ML estimates for materials that may not exist (not first-principles results)

ML-r2SCAN gives amorphous TaLaTiO<sub>x</sub> (Ta:La:Ti = 48:34:18) (remark: a learned potential made the glass) a static relative permittivity of 21.7.

ML-r2SCAN gives amorphous W44Al39Hf17 oxide (remark: a learned potential made the glass) a static relative permittivity of 9.4.

ML-r2SCAN gives amorphous Sn–Se–S (57 at.% Sn, 21 at.% Se and 22 at.% S) (remark: a learned potential made the glass) a static relative permittivity of 31.0.

ML-r2SCAN gives amorphous LaTaTiO<sub>x</sub> (La:Ta:Ti = 45:42:13) (remark: a learned potential made the glass) a static relative permittivity of 21.6.

ML-r2SCAN gives amorphous Si88Mg12 oxide (remark: a learned potential made the glass) a static relative permittivity of 4.40.

ML-r2SCAN gives amorphous Ge18Te28Se54 (remark: a learned potential made the glass) a static relative permittivity of 12.9.

ML-r2SCAN predicts that amorphous Ge–Te–Cl (39 at.% Ge, 30 at.% Te and 31 at.% Cl) (remark: a learned potential made the glass) has a static relative permittivity of 17.1.

ML-r2SCAN predicts that amorphous Te-Ta-O-N (cation ratio Te:Ta = 60:40, N/(N+O) = 0.18) (remark: a learned potential made the glass) has a static relative permittivity of 22.3.

ML-r2SCAN gives amorphous Si29Ag28Se43 (remark: a learned potential made the glass) a static relative permittivity of 13.9.

ML-r2SCAN gives amorphous Al75Si19Te6 oxide (remark: a learned potential made the glass) a static relative permittivity of 8.0.

ML-r2SCAN predicts that amorphous TaSiHfO<sub>x</sub> (Ta:Si:Hf = 51:28:21) (remark: a learned potential made the glass) has a static relative permittivity of 12.1.

ML-r2SCAN predicts that amorphous W–Si (7 at.% W and 93 at.% Si, mass density 2.266 g cm⁻³) (remark: a learned potential made the glass) has a static relative permittivity of 17.2.

ML-r2SCAN gives amorphous tin aluminum indium oxide (Al/(Sn+Al+In) = 0.12, In/(Sn+Al+In) = 0.08) (remark: a learned potential made the glass) a static relative permittivity of 14.2.

ML-r2SCAN predicts that amorphous InWNbO<sub>x</sub> (In:W:Nb = 50:26:24) (remark: a learned potential made the glass) has a static relative permittivity of 15.7.

ML-r2SCAN predicts that amorphous Sn67Ga14B12Al7 oxide (remark: a learned potential made the glass) has a static relative permittivity of 13.0.

ML-r2SCAN predicts that amorphous Si-Al-Y-O-N (cation ratio Si:Al:Y = 50:43:7, N/(N+O) = 0.08) (remark: a learned potential made the glass) has a static relative permittivity of 6.83.